Surrogate-model predictions

w-AlN, nearest-neighbor pair of interstitial H and interstitial C by ML-predicted HSE06 (remark: shallow levels aren't counted) => -1/-3 thermodynamic level (from VBM) 5.03 eV
4H-SiC, first-neighbour pair formed by S occupying one Si site and F at an interstitial site by surrogate HSE06 (remark: shallow levels aren't counted) => position of the 0/-1 level above the VBM 2.63 eV
cubic diamond (C), substitutional Ge on the C site next to a single Fe interstitial by estimated HSE06 (remark: shallow levels aren't counted) => transition level above valence band (0/-1) 4.38 eV
bixbyite Sc2O3, In_Sc-H_i pair by ML-estimated HSE06 (remark: shallow levels aren't counted) => transition level above valence band (+1/-1) 3.77 eV
HfZrO4 (space group Pc), nearest-neighbor pair of a K atom at an interstitial site and an Y_Hf substitution, an ordered alloy by ML-predicted HSE06 (remark: shallow levels aren't counted) => thermodynamic +1/0 level above the valence band 0.49 eV
zinc-blende BN, Ta in place of one B atom next to an extra, interstitial H atom by estimated HSE06 (remark: shallow levels aren't counted) => transition level for +1/0 relative to the VBM 4.19 eV
cubic BAs (space group F-43m), first-neighbour pair formed by a single As atom replacing B and an interstitial F atom by surrogate HSE06 (remark: shallow levels aren't counted) => transition level above valence band (0/-1) 1.63 eV
wurtzite ZnO, 1NN complex of a single Li interstitial with Sn substituting for Zn by ML-HSE06 (remark: shallow levels aren't counted) => E(+3/+1) − E_VBM 1.92 eV
2H-WS2, complex of Ga replacing a S atom and In in place of one W atom by estimated HSE06 (remark: shallow levels aren't counted) => transition level above valence band (0/-1) 0.46 eV
zinc-blende GaP (space group F-43m), nearest-neighbor pair of tin in place of one gallium atom and substitutional silver on the gallium sublattice by ML-estimated HSE06 (remark: shallow levels aren't counted) => (+1/0) level measured from the valence band maximum 0.04 eV
monoclinic HfO2, substitutional Se on the O site paired with Na at an interstitial site at nearest-neighbour distance by ML-estimated HSE06 (remark: shallow levels aren't counted) => +5/+3 level, VBM-referenced 0.97 eV
tetragonal GeO2, first-neighbour pair formed by As substituting for Ge and one Be atom in place of a host Ge atom by ML-HSE06 (remark: shallow levels aren't counted) => transition level above valence band (+1/0) 0.52 eV
SiGe, ordered as zinc blende (the real alloy is random), nearest-neighbor pair of Zr at a Si site and Bi on the Ge site by ML-estimated HSE06 (remark: shallow levels aren't counted) => +1/0 ionization level above the VBM 1.07 eV
wurtzite GaN (space group P63mc), nearest-neighbour pair of an interstitial N atom and La substituting for Ga by ML-estimated HSE06 (remark: shallow levels aren't counted) => 0/-1 level, VBM-referenced 2.48 eV
CaF2 (space group Fm-3m), Y on Ca's site next to interstitial Be by ML-HSE06 (remark: shallow levels aren't counted) => ε(+1/-1) referenced to the valence band edge 8.83 eV
diamond-cubic Ge, nearest-neighbor pair of substitutional Ti on the Ge sublattice and N in place of one Ge atom by surrogate HSE06 (remark: shallow levels aren't counted) => E(+1/0) − E_VBM 0.21 eV
monoclinic Ga2O3, Mo on Ga's site next to interstitial N by surrogate HSE06 (remark: shallow levels aren't counted) => ε(+4/+3) above the valence band maximum 0.79 eV
hexagonal La2O3, N on O's site next to interstitial C by ML-predicted HSE06 (remark: shallow levels aren't counted) => ε(-1/-3) referenced to the valence band edge 4.12 eV
rock-salt MgO, Al_Mg-I_O complex by surrogate HSE06 (remark: shallow levels aren't counted) => ε(+2/0) referenced to the valence band edge 5.57 eV
bixbyite In2O3 (space group Ia-3), Te on O's site next to interstitial K by surrogate HSE06 (remark: shallow levels aren't counted) => +3/+1 ionization level above the VBM 1.01 eV
orthorhombic Si2N2O, P-on-O substitution and the C_N substitutional defect side by side by estimated HSE06 (remark: shallow levels aren't counted) => E(+1/0) − E_VBM 1.53 eV
zinc-blende GaAs (space group F-43m), Si_Ga-Te_As complex by ML-estimated HSE06 (remark: shallow levels aren't counted) => +2/0 level, VBM-referenced 1.22 eV
rhombohedral LaAlO3, single Sb atom replacing La paired with substitutional Cd on the La site at nearest-neighbour distance by surrogate HSE06 (remark: shallow levels aren't counted) => transition level above valence band (+3/+2) 0.13 eV
α-quartz SiO2, 1NN complex of one Mg atom in place of a host Si atom with a single Si vacancy by ML-predicted HSE06 (remark: shallow levels aren't counted) => thermodynamic -4/-5 level above the valence band 6.52 eV